a-Hf0.43Al0.39Zr0.18O1.058N0.498 by ML-r2SCAN+rVV10 (remark: a learned potential made the glass) => Young's modulus 161 GPa
amorphous Bi54Al46 oxide by ML-r2SCAN+rVV10 (remark: a learned potential made the glass) => Young's modulus 69 GPa
amorphous 60.3SnO2–28.6ZnO–5.8B2O3–5.3PbO (mol%) by ML-r2SCAN+rVV10 (remark: a learned potential made the glass) => Young's modulus 106 GPa
amorphous 39SiO2–38ZnO–23WO3 (mol%) by ML-r2SCAN+rVV10 (remark: a learned potential made the glass) => Young's modulus 54 GPa